Machine-learning estimates (not simulated directly).

Formula & Space group & System & Method & Formation energy [eV] \\
\hline
Bi₄Sb₂O₉ & #15 & neutral O vacancy, O-rich chemical potentials & ML-r2SCAN+rVV10 & 3.2 \\
CsK₃Na₂Bi₂ & #156 & neutral K vacancy, K-rich chemical potentials & ML-r2SCAN+rVV10 & 1.1 \\
CoPd7Pt4Rh32 & C2/m & neutral Rh vacancy, Rh-rich & ML-r2SCAN meta-GGA & 1.2 \\
YMn₄B₂ & #136 & neutral B vacancy, B-rich chemical potentials & ML-r2SCAN meta-GGA & 2.0 \\